Machine-learning estimates, not calculations

ML-predicted r2SCAN predicts that Ta migration by the interstitial mechanism in Al2O3 (C2/m) (θ-phase, charge 0) has an activation energy for migration of 0.83 eV.

surrogate HSE06 predicts that the Zn_Sn-Na_i complex in rutile SnO2 has a reaction energy gain for Zn_Sn(0) + Na_i(+1) → Zn_Sn–Na_i(+1) of 0.54 eV.

ML-HSE06 gives a nearest-neighbor pair of a Se_O substitution and Mo substituting for La in hexagonal La2O3 a binding energy (positive if they attract) (Mo_La(+3) + Se_O(+4) → Mo_La–Se_O(+7)) of -0.68 eV.

estimated HSE06 predicts that one Cu atom in an interstitial position adjacent to a single Si atom replacing B in cubic BAs (F-43m) has a binding energy of the pair in charge state 0 of 0.82 eV.

ML-estimated HSE06 predicts that the first-neighbour pair formed by Ga occupying one Mo site and Hf on the Mo sublattice in bulk 2H-MoS2 has a complex binding energy with E_F at mid-gap of -0.23 eV.

ML-predicted HSE06 predicts that a nearest-neighbor pair of a nitrogen atom at an interstitial site and boron substituting for carbon in diamond has an energy gain upon B_C(-1) + N_i(-1) → B_C–N_i(-2) of -0.93 eV.

ML-predicted HSE06 predicts that an empty Hf lattice site directly beside a single Hf vacancy in m-HfO2 has a fixed-charge binding energy for v_Hf(-1) + v_Hf(-1) → v_Hf–v_Hf(-2) of 1.62 eV.

ML-predicted HSE06 gives Cd on Si's site next to Ga on O's site in quartz (SiO2) (P3221) a binding energy for Cd_Si(0) + Ga_O(+3) → Cd_Si–Ga_O(+3) of 6.67 eV.

ML-estimated HSE06 predicts that As on N's site next to Sc on Al's site in wurtzite AlN has a pair binding energy (As_N(0) + Sc_Al(0) → As_N–Sc_Al(0)) of -0.05 eV.

ML-predicted HSE06 predicts that one Si atom in place of a host O atom directly beside B occupying one Ti site in rutile TiO2 has a fixed-charge binding energy for B_Ti(-1) + Si_O(+2) → B_Ti–Si_O(+1) of 2.05 eV.

ML-r2SCAN predicts that N(i), q = +3 in MgO (Fm-3m) (rock-salt) has a long-range migration barrier of 1.19 eV.

ML-estimated HSE06 predicts that Al substituting for In in the first coordination shell of the Be_In substitutional defect in zinc-blende InP (F-43m) has a binding energy at E_F = the conduction band's bottom of -0.06 eV.

ML-estimated HSE06 gives P at a site normally held by In adjacent to one Ta atom in place of a host Zn atom in InGaZnO4 (P2/m) (an ordered alloy) (remark: shallow levels aren't counted) an energy of the +5/+3 transition above the valence band top of 2.05 eV.

ML-estimated HSE06 gives Si replacing a C atom next to a K_i interstitial in 4H-SiC (remark: shallow levels aren't counted) a +2/+1 charge-state transition energy above the VBM of 0.01 eV.

surrogate HSE06 predicts that a Cu atom occupying a Ga site paired with substitutional Si on the O sublattice in β-Ga2O3 (remark: shallow levels aren't counted) has a +1/0 ionization level above the VBM of 2.92 eV.

estimated r2SCAN predicts that tungsten migration by the interstitial mechanism in BeO (P63mc) (wurtzite, charge 0) has a migration barrier of 1.6 eV.

ML-predicted HSE06 gives the N_Si substitutional defect directly beside the Pd-on-Si substitution in Si-I a binding energy (positive if they attract) (N_Si(0) + Pd_Si(0) → N_Si–Pd_Si(0)) of 1.55 eV.

ML-HSE06 gives one As atom in place of a host Ga atom in the first coordination shell of a single Na interstitial in zinc-blende GaAs (F-43m) a neutral binding energy of 0.33 eV.

estimated HSE06 gives In replacing a Zr atom next to an extra, interstitial Cu atom in monoclinic ZrO2 (P21/c) (remark: shallow levels aren't counted) a position of the +1/0 level above the VBM of 2.67 eV.

surrogate HSE06 gives the Lu-on-Ge substitution paired with an extra H atom between lattice sites at nearest-neighbour distance in germanium a neutral-state association energy of 1.59 eV.

surrogate r2SCAN predicts that Al_N with a neighbouring V_N in rock-salt TiN has an energy barrier for diffusion (excluding formation) of 4.01 eV.

estimated HSE06 predicts that the nearest-neighbour pair of the C_N substitutional defect and substitutional Ca on the Si site in β-Si3N4 (P63/m) (remark: shallow levels aren't counted) has a -2/-3 level, VBM-referenced of 3.87 eV.

ML-r2SCAN gives interstitially diffusing F carrying total charge +1 in GaP (F-43m) (zinc-blende) a migration barrier of 1.52 eV.

surrogate HSE06 gives K on Ga's site next to interstitial H in wurtzite GaN (remark: shallow levels aren't counted) a transition level below conduction band (0/-1) of 2.28 eV.

surrogate HSE06 predicts that the Se-on-F substitution and Na at a site normally held by Ca side by side in cubic CaF2 (remark: shallow levels aren't counted) has a position of the +1/0 level above the VBM of 2.6 eV.

estimated HSE06 predicts that the Cd_B-Ti_B pair in bulk hexagonal BN has a binding energy of the neutral pair of 2.69 eV.

surrogate HSE06 gives Li occupying one Ge site as a nearest neighbour of a vacancy on the O sublattice in tetragonal GeO2 a pair binding energy (Li_Ge(-3) + v_O(+2) → Li_Ge–v_O(-1)) of 3.4 eV.

ML-HSE06 predicts that the F_O-Na_In complex in bixbyite In2O3 has a binding energy of the pair in charge state 0 of 1.09 eV.

ML-estimated HSE06 predicts that Ag on Zn's site next to Hf on Zn's site in wurtzite ZnO has a defect-pair binding energy for Ag_Zn(-1) + Hf_Zn(+2) → Ag_Zn–Hf_Zn(+1) of 1.06 eV.

ML-estimated r2SCAN predicts that Cl hopping via vacancies in HfSiO4 (I41/amd) (zircon-type, on O's site, paired with a vacancy of O, charge -1) has a migration barrier of 4.34 eV.

ML-predicted r2SCAN gives Si in interstitial configuration in charge state 0 in Cu2O (Pn-3m) (cuprite) a migration barrier of 0.67 eV.

ML-HSE06 gives the nearest-neighbour configuration of substitutional Te on the N site and the Hf_Si substitutional defect in orthorhombic Si2N2O (remark: shallow levels aren't counted) a (+2/+1) level measured from the valence band maximum of 0.71 eV.